Machine-learning estimates, not calculations

compound, method, remark, interfacial work of separation [J m-2]
NbN (100) [Fm-3m] grown on P (010) [Cmce], ML-r2SCAN+rVV10, this method failed a lab check: work of separation, 1.06
Sc3InN (110) [Pm-3m] grown on ErMg (110) [Pm-3m], ML-r2SCAN+rVV10, -, 2.09
ZrSi2 (001) [Cmcm] grown on AgGaTe2 (110) [I-42d], ML-r2SCAN+rVV10, this method failed a lab check: work of separation, 1.14
NbC (100) [Fm-3m] grown on HfGeO4 (001) [I41/a], ML-r2SCAN+rVV10, this method failed a lab check: work of separation, 0.79
TiAl (101)–KBr (001) (rock salt type) interface, ML-r2SCAN+rVV10, this method failed a lab check: a work of adhesion's change between two substrates, 0.49
LaSeF (0001) [P63/mmc] grown on BaGeF6 (11-20) [R-3m], ML-r2SCAN+rVV10, -, 0.67
Ni3Sn4 (001) [C2/m] grown on Ag2F (01-11) [P-3m1], ML-r2SCAN+rVV10, -, 1.52
Cmcm BaPd(010) on P4/mbm KAlF4(001), ML-r2SCAN+rVV10, this method failed a lab check: work of separation, 0.25
FeAl3Si2 (100) [Pbcn] grown on Mo (110) [Im-3m], ML-r2SCAN+rVV10, -, 3.84
PbCl2 (100) [Pnma] grown on NaF (100) [Fm-3m], ML-r2SCAN+rVV10, -, 0.16
Ca2Ge (001) [Pnma] grown on InTaO4 (010) [P2/c], ML-r2SCAN+rVV10, -, 1.75
MoO2 (10-1) [P21/c] grown on K3As (0001) [P63/mmc], ML-r2SCAN+rVV10, this method failed a lab check: work of separation, 1.04
Nb5Se4 (110) [I4/m] grown on Ta2C (0001) [P-3m1], ML-r2SCAN+rVV10, -, 2.62
HfSi2 (010) [Cmcm] grown on LuN (100) [Fm-3m], ML-r2SCAN+rVV10, this method failed a lab check: work of separation, 1.67
Ga2O3 (10-11) [R-3c] grown on TiS2 (0001) [P-3m1], ML-r2SCAN+rVV10, -, 0.43
CuZn (110)–PdSi (011) (MnP type) interface, ML-r2SCAN+rVV10, "this method has passed no lab check, and failed one on pairs that react", 2.32
In (101) [I4/mmm] grown on KBiS2 (11-20) [R-3m], ML-r2SCAN+rVV10, this method failed a lab check: work of separation, 0.55
Tm (0001) [P63/mmc] grown on CaZn2As2 (0001) [P-3m1], ML-r2SCAN+rVV10, this method failed a lab check: work of separation, 2.27
Hf5Te4 (100) [I4/m] grown on Bi4Se3 (0001) [R-3m], ML-r2SCAN+rVV10, -, 0.46
Sc2O3 (100) [Ia-3] grown on RuIn3 (001) [P42/mnm], ML-r2SCAN+rVV10, -, 1.59
Co (0001) [P63/mmc] grown on KErTe2 (10-14) [R-3m], ML-r2SCAN+rVV10, this method failed a lab check: work of separation, 1.41
Cu2SnTe3 (010) [Imm2] grown on Rh (110) [Fm-3m], ML-r2SCAN+rVV10, -, 2.53
Pmmm KAuO2(010) on P-4m2 AlInP2(100) [zincblende (110)], ML-r2SCAN+rVV10, -, 0.26
Nb (110)–NiSi (111) (MnP type) interface, ML-r2SCAN+rVV10, "this method has passed no lab check, and failed one on pairs that react", 4.21
Na(110) on YSi(111) (CrB structure), ML-r2SCAN+rVV10, "this method has passed no lab check, and failed one on pairs that react", 0.83
Cmcm HfGe2(010) on R-3m La2GeI2(0001), ML-r2SCAN+rVV10, this method failed a lab check: work of separation, 0.57
P4/nmm BiOF(001) on I41/a SrZnF4(101), ML-r2SCAN+rVV10, -, 0.68
ThSiO4 (110) [I41/amd] grown on Ba4Ta2O9 (10-12) [P63/m], ML-r2SCAN+rVV10, -, 0.84
Bi2Ru2O7 (100) [Fd-3m] grown on ScS (100) [Fm-3m], ML-r2SCAN+rVV10, -, 2.03
La (111)–YSi (010) (CrB type) interface, ML-r2SCAN+rVV10, "this method has passed no lab check, and failed one on pairs that react", 1.78
Ce (111)–PtSi (111) (MnP type) interface, ML-r2SCAN+rVV10, "this method has passed no lab check, and failed one on pairs that react", 3.2
NbAs (101) [I41md] grown on Cu2CdSiTe4 (001) [I-42m], ML-r2SCAN+rVV10, this method failed a lab check: work of separation, 1.2